| Compound | Functional | Valence offset (film less substrate) [eV] |
|---|---|---|
| R-3m KLaTe₂(0001)/F-43m AlP(100) stack | ML-r²SCAN+rVV10 with HSE06 band edges | 0.62 |